{"formula": "rhombohedral ZrNbN3", "sg": "#161", "xc": "ML-r2SCAN meta-GGA", "cohesive energy [eV/atom]": 6.77}
{"formula": "monoclinic LaHoZr2S6", "sg": "#11", "xc": "ML-r2SCAN meta-GGA", "cohesive energy [eV/atom]": 5.87}
{"formula": "tetragonal NbCuGe2Sn2", "sg": "#99", "xc": "ML-r2SCAN meta-GGA", "cohesive energy [eV/atom]": 4.09}
{"formula": "Ag47InS24", "sg": "Amm2", "xc": "ML-r²SCAN+rVV10", "cohesive energy [eV/atom]": 3.22}
{"formula": "tetragonal Pd8Al", "sg": "#139", "xc": "ML-r2SCAN meta-GGA", "cohesive energy [eV/atom]": 4.35}
{"formula": "tetragonal Rh4Zn2SnGe", "sg": "#123", "xc": "ML-r²SCAN+rVV10", "cohesive energy [eV/atom]": 4.78}
{"formula": "tetragonal Na2CdZrF8", "sg": "#82", "xc": "ML-r2SCAN meta-GGA", "cohesive energy [eV/atom]": 4.68}
{"formula": "C16H26Cl4N2O8Os", "sg": "P-1", "xc": "ML-r²SCAN+rVV10", "cohesive energy [eV/atom]": 4.46}
{"formula": "orthorhombic Sr2GaInSe5", "sg": "#36", "xc": "ML-r²SCAN+rVV10", "cohesive energy [eV/atom]": 4.02}
{"formula": "tetragonal Zr4NbAl3", "sg": "#123", "xc": "ML-r2SCAN meta-GGA", "cohesive energy [eV/atom]": 5.33}
{"formula": "monoclinic BaYAgO3", "sg": "#12", "xc": "ML-r²SCAN+rVV10", "cohesive energy [eV/atom]": 5.66}
{"formula": "trigonal BiCu3SnS4", "sg": "#143", "xc": "ML-r²SCAN+rVV10", "cohesive energy [eV/atom]": 3.74}
{"formula": "tetragonal Sr5Cu2Sn", "sg": "#140", "xc": "ML-r2SCAN meta-GGA", "cohesive energy [eV/atom]": 2.75}
{"formula": "cubic HfCoPdFe", "sg": "#216", "xc": "ML-r2SCAN meta-GGA", "cohesive energy [eV/atom]": 5.23}
{"formula": "trigonal Ba6N3ClF2", "sg": "#164", "xc": "ML-r2SCAN meta-GGA", "cohesive energy [eV/atom]": 4.30}
{"formula": "Ag2WO2F4", "sg": "C2/m", "xc": "ML-r²SCAN+rVV10", "cohesive energy [eV/atom]": 4.62}